Estimates for ideal, clean interfaces

Ag(100) (Fm-3m)/Os(0001) (P63/mmc) interface; ML-estimated r2SCAN+rVV10; work of interfacial separation 3.14 J/m²
MoO2(101) (P42/mnm)/NbPd3(112) (I4/mmm) interface; ML-estimated r2SCAN+rVV10; work of interfacial separation 3.09 J/m²
P4/nmm TmOI(001) on Fm-3m CaS(100); ML-estimated r2SCAN+rVV10; work of interfacial separation 0.39 J/m²
Ag2GeO3(011) (P212121)/KHgF3(110) (Pm-3m) interface; ML-estimated r2SCAN+rVV10; work of interfacial separation 0.98 J/m²
Pnma IrGe(001) on P-6m2 NbN(10-10); ML-estimated r2SCAN+rVV10; work of interfacial separation 1.86 J/m²
YAg(100) (Pm-3m)/Ba3SnO(110) (Pm-3m) interface; ML-estimated r2SCAN+rVV10; work of interfacial separation 1.04 J/m²
IrO2(100) (P42/mnm)/Ir2Si(100) (Pnma) interface; ML-estimated r2SCAN+rVV10; work of interfacial separation 2.99 J/m²
Ni2Ge(100) (Pnma)/Re(0001) (P63/mmc) interface; ML-estimated r2SCAN+rVV10; work of interfacial separation 3.79 J/m²
Na3OCl(100) (Pm-3m)/SnO2(100) (P42/mnm) interface; ML-estimated r2SCAN+rVV10; work of interfacial separation 1.18 J/m²
YPt2(111) (Fd-3m)/Na2Se(111) (Fm-3m) interface; ML-estimated r2SCAN+rVV10 (remark: this method failed a lab check: work of separation); work of interfacial separation 0.97 J/m²
Nb4O5(100) (P42/nmc)/CdAs2O6(10-11) (P-31m) interface; ML-estimated r2SCAN+rVV10 (remark: this method failed a lab check: work of separation); work of interfacial separation 3.64 J/m²
Pmn21 Cu2HgSiSe4(010) on I4/m Ga2Te5(100); ML-estimated r2SCAN+rVV10; work of interfacial separation 0.3 J/m²
Pt2Ge(10-11) (P-62m)/TiN(100) (Fm-3m) interface; ML-estimated r2SCAN+rVV10; work of interfacial separation 1.93 J/m²
Pt2Ge3(100) (Pnma)/SrPd5(0001) (P6/mmm) interface; ML-estimated r2SCAN+rVV10; work of interfacial separation 3.37 J/m²
Cu(001)/B-terminated ScB2(11−21) interface; ML-estimated r2SCAN+rVV10 (remark: this method has passed no lab check, and failed one on pairs that react); work of separation (WoS) 3.44 J/m²
CoCr2O4(100) (Fd-3m)/InN(11-20) (P63mc) interface; ML-estimated r2SCAN+rVV10; work of interfacial separation 2.89 J/m²
HgI2(001) (P42/nmc)/BaF2(110) (Fm-3m) interface; ML-estimated r2SCAN+rVV10; work of interfacial separation 0.19 J/m²
Ta2AlC(0001) (P63/mmc)/GaSe(0001) (P-6m2) interface; ML-estimated r2SCAN+rVV10 (remark: this method failed a lab check: work of separation); work of interfacial separation 1.51 J/m²
NbIr(101) (P4/mmm)/Mo3Ga(100) (Pm-3n) interface; ML-estimated r2SCAN+rVV10; work of interfacial separation 4.94 J/m²
CuInO2(11-20) (R-3m)/Ag2O(110) (Pn-3m) interface; ML-estimated r2SCAN+rVV10; work of interfacial separation 1.58 J/m²
P63/mmc Ti2AlN(10-10) on P63/mmc InGaO3(0001); ML-estimated r2SCAN+rVV10 (remark: this method failed a lab check: work of separation); work of interfacial separation 2.08 J/m²
Cu3TaTe4(110) (P-43m)/ScAlN2(010) (Pmc21) [wurtzite (10-10)] interface; ML-estimated r2SCAN+rVV10; work of interfacial separation 1.16 J/m²
SiO2(10-10) (P3221)/FeSe2(010) (Pnnm) interface; ML-estimated r2SCAN+rVV10; work of interfacial separation 1.56 J/m²
Cr(110) on Mo2N(101) (anti-anatase structure); ML-estimated r2SCAN+rVV10 (remark: this method has passed no lab check, and failed one on pairs that react); work of separation (WoS) 4.6 J/m²
Ba2HfS4(001) (I4/mmm)/AlF3(10-14) (R-3c) interface; ML-estimated r2SCAN+rVV10; work of interfacial separation 0.46 J/m²
Cr2AlC(0001) (P63/mmc)/BaCu2Se2(001) (Pnma) interface; ML-estimated r2SCAN+rVV10 (remark: this method failed a lab check: work of separation); work of interfacial separation 2.93 J/m²
NiAl(110) (Pm-3m)/CdAs2(100) (I4122) interface; ML-estimated r2SCAN+rVV10 (remark: this method failed a lab check: work of separation); work of interfacial separation 1.4 J/m²
Pm-3n Mo3Ga(110) on Fm-3m NaCl(110); ML-estimated r2SCAN+rVV10 (remark: this method failed a lab check: work of separation); work of interfacial separation 0.97 J/m²
I-42m Cu2CdSnTe4(001) on F-43m BP(100); ML-estimated r2SCAN+rVV10; work of interfacial separation 1.08 J/m²
Ti(0001) (P63/mmc)/V3Si(111) (Pm-3n) interface; ML-estimated r2SCAN+rVV10; work of interfacial separation 4.39 J/m²
Au2O3(010) (Fdd2)/Nb2O5(100) (C2/c) interface; ML-estimated r2SCAN+rVV10; work of interfacial separation 1.48 J/m²
Zn(0001)/ScPO4(100) interface; ML-estimated r2SCAN+rVV10 (remark: this method failed a lab check: a work of adhesion's change between two substrates); work of separation (WoS) 0.46 J/m²